Neural-network predictions (not first-principles results)

Crystal; Functional; Remark; n-type Schottky barrier height [eV]
NiAs2/AlN(10-10) metal-semiconductor junction; ML-r²SCAN with HSE06 band edges; this method failed a lab check; 2.69
LaPd5/Ga2AsSb(110) metal-semiconductor junction; ML-r²SCAN with HSE06 band edges; this method failed a lab check; 0.20
NiAs2/Ge(110) metal-semiconductor junction; ML-r²SCAN with HSE06 band edges; this method failed a lab check; 0.59
Zr3Cu4Si2/Si(110) metal-semiconductor junction, with Sr segregated at the interface; ML-r²SCAN with HSE06 band edges; this method failed a lab check; 0.27
Mo3Os/InAs(110) metal-semiconductor junction; ML-r²SCAN with HSE06 band edges; this method failed a lab check; -0.49
ScCu/4H-SiC(000-1) metal-semiconductor junction; ML-r²SCAN with HSE06 band edges; this method failed a lab check; 1.32
Ti2Pd/GaAs(110) metal-semiconductor junction; ML-r²SCAN with HSE06 band edges; this method failed a lab check; 0.44
LaPd5/Si(111) metal-semiconductor junction, with Ge segregated at the interface; ML-r²SCAN with HSE06 band edges; this method failed a lab check; 0.61
TiAl3/GaN(10-10) metal-semiconductor junction; ML-r²SCAN with HSE06 band edges; this method failed a lab check; 0.61
Ni on Si(110); ML-r²SCAN with HSE06 band edges; this method failed a lab check; 0.54
BePd/Si(111) metal-semiconductor junction; ML-r²SCAN with HSE06 band edges; this method failed a lab check; 0.61
ScNi2Ga/GaSb(001) metal-semiconductor junction; ML-r²SCAN with HSE06 band edges; this method failed a lab check; 0.14
LaGe on AlGaN2(10-10); ML-r²SCAN with HSE06 band edges; this method failed a lab check; 1.78
NiSi/4H-SiC(000-1) metal-semiconductor junction; ML-r²SCAN with HSE06 band edges; this method failed a lab check; 1.70
VNi2/BeTe(001) metal-semiconductor junction; ML-r²SCAN with HSE06 band edges; this method failed a lab check; 2.15
Ca2N/GaAs(001) metal-semiconductor junction; ML-r²SCAN with HSE06 band edges; this method failed a lab check; 0.40
MgAu/3C-SiC(001) metal-semiconductor junction; ML-r²SCAN with HSE06 band edges; this method failed a lab check; 0.48
NbAu2/β-Ga2O3(100) metal-semiconductor junction; ML-r²SCAN with HSE06 band edges; this method failed a lab check; 0.46
PtAl2/diamond(111) metal-semiconductor junction; ML-r²SCAN with HSE06 band edges; this method failed a lab check; 4.48
Ti3Pt5/β-Ga2O3(001) metal-semiconductor junction; ML-r²SCAN with HSE06 band edges; this method failed a lab check; 0.14
NiBi2/GaAs(001) metal-semiconductor junction; ML-r²SCAN with HSE06 band edges; this method failed a lab check; 0.71
PdSb/Ge(110) metal-semiconductor junction; ML-r²SCAN with HSE06 band edges; this method failed a lab check; 0.64
Ti3Pt5/diamond(110) metal-semiconductor junction; ML-r²SCAN with HSE06 band edges; this method failed a lab check; 4.26
ErSb/Si(001) metal-semiconductor junction, with Zr segregated at the interface; ML-r²SCAN with HSE06 band edges; "this method failed a lab check; 4f levels left out"; 0.31
YIn/O-terminated diamond(001) metal-semiconductor junction; ML-r²SCAN with HSE06 band edges; this method failed a lab check; 4.18
TaB2/AlN(000-1) metal-semiconductor junction; ML-r²SCAN with HSE06 band edges; this method failed a lab check; 2.46
YSi/H-terminated diamond(001) metal-semiconductor junction; ML-r²SCAN with HSE06 band edges; this method failed a lab check; 3.61
TiFe/In2AsP(001) metal-semiconductor junction; ML-r²SCAN with HSE06 band edges; this method failed a lab check; -0.10
Ca5Si3/O-terminated diamond(001) metal-semiconductor junction; ML-r²SCAN with HSE06 band edges; this method failed a lab check; 3.52
V2Ga5/Ge(111) metal-semiconductor junction; ML-r²SCAN with HSE06 band edges; this method failed a lab check; 0.67
ZrRu/3C-SiC(001) metal-semiconductor junction; ML-r²SCAN with HSE06 band edges; this method failed a lab check; 0.43
TiPt8/H-terminated diamond(111) metal-semiconductor junction; ML-r²SCAN with HSE06 band edges; this method failed a lab check; 4.76